ML-r²SCAN gives Mg2AlTaO6 [I4/m, no. 87] (T = 300 K) a median mean free path of heat-carrying phonons of 34.5 nm.
ML-r²SCAN gives MoSi3As2 [R-3c, no. 167] (T = 300 K) a median mean free path of heat-carrying phonons of 147 nm.
ML-r²SCAN gives CaSnTe2 [R-3m, no. 166] (T = 300 K) a median mean free path of heat-carrying phonons of 8.5 nm.
ML-r²SCAN predicts that NaGeSiP3 [Cm] (at 300 K) has a median mean free path of heat-carrying phonons of 48 nm.
ML-r2SCAN+U predicts that VI2·2H2O [P-1, no. 2] (T = 300 K) has a median mean free path of heat-carrying phonons of 15.4 nm.
ML-r²SCAN gives MnPCl [P-1, no. 2] (T = 300 K) a median mean free path of heat-carrying phonons of 28.0 nm.
ML-r2SCAN+rVV10 predicts that RbLiAc2S4 [Cmcm, no. 63] (T = 300 K) has a median mean free path of heat-carrying phonons of 32.4 nm.
ML-r2SCAN+U gives MgFeAs4O12 [C2/c, no. 15] (T = 300 K) a median mean free path of heat-carrying phonons of 22.2 nm.
ML-r²SCAN gives KInSi2O6 [C2/c] (at 300 K) a median mean free path of heat-carrying phonons of 31.3 nm.
ML-r²SCAN predicts that NaBaTaSe4 [P2_1/m, no. 11] (T = 300 K) has a median mean free path of heat-carrying phonons of 5.0 nm.
ML-r2SCAN+U gives CrRhO3 [R3c, no. 161] (T = 300 K) a median mean free path of heat-carrying phonons of 166 nm.
ML-r²SCAN predicts that Ga7InAs8 [F-43m, no. 216] (T = 300 K) has a median mean free path of heat-carrying phonons of 232 nm.